{"compound": "Y2Ir2ZnGe3", "space_group": "Cm", "method": "ML-r²SCAN", "bare plasma frequency ωpl [eV]": 3.9}
{"compound": "Pt3Sc gate on a-SiO2", "method": "ML-r²SCAN", "remark": "a learned potential made the glass", "work per unit area to separate the interface without relaxation [J m-2]": 1.1}
{"compound": "Sr2Nb2O7(010) grown on XeIF7(110), lattice match 2", "method": "ML-r2SCAN+rVV10 with HSE06 band edges", "VBM of Sr2Nb2O7 relative to XeIF7 [eV]": 2.1}
{"compound": "monoclinic MnIrI5", "space_group": "C2/m", "system": "(20-1) surface", "method": "ML-r²SCAN", "E_surf [J m-2]": 0.0}
{"compound": "Cs2CdSiTe2S2", "space_group": "C2", "system": "(100) surface, from the bulk band edges", "method": "ML-r²SCAN", "ionisation energy [eV]": 4.3}
{"compound": "trigonal AlCr3Te6", "space_group": "P-31m", "system": "(11-22) surface", "method": "ML-PBEsol", "work function φ [eV]": 4.9}
{"compound": "Ni2In3(01-11)/NaNO3(10-11)", "method": "ML-r2SCAN+rVV10", "remark": "this method failed a lab check", "interface separation energy [J m-2]": 0.4}
{"compound": "tetragonal Cu6TiPd", "space_group": "I4/mmm", "method": "ML-r²SCAN", "K0 [GPa]": 164}
{"compound": "triclinic MgSb2F12", "space_group": "P-1", "system": "(011) surface, from the bulk band edges", "method": "ML-HSE06", "ionisation energy [eV]": 12.1}
{"compound": "Ta(110) on a GaN(11−20) substrate", "method": "ML-r2SCAN+rVV10", "remark": "this method failed a lab check", "work of interfacial separation per unit area [J m-2]": 3.3}
{"compound": "β-W", "system": "dilute Ag impurity", "method": "ML-r²SCAN", "heat of solution with respect to the pure elemental solute [eV]": 2.4}
{"compound": "amorphous Al80Ni20 oxide", "method": "ML-r2SCAN+rVV10", "remark": "a learned potential made the glass", "density (d) [g/cm³]": 3.5}
{"compound": "monoclinic Mg3Te2O", "space_group": "Cc", "method": "ML-r2SCAN+rVV10", "directionally averaged lattice thermal conductivity κl at 300 K for a monoisotopic composition (Peierls–Boltzmann equation, r2SCAN) [W m-1 K-1]": 5}
{"compound": "Y5Si3/InAlAs2(110) Schottky junction", "method": "ML-r²SCAN", "interface energy per unit area [J m-2]": -0.8}
{"compound": "VSb2 on InP(001)", "method": "ML-r2SCAN with HSE06 band edges", "remark": "this method failed a lab check", "n-SBH [eV]": 0.4}
{"compound": "BaSrLuSn", "space_group": "P4/nmm", "method": "ML-r²SCAN", "shear modulus G [GPa]": 16}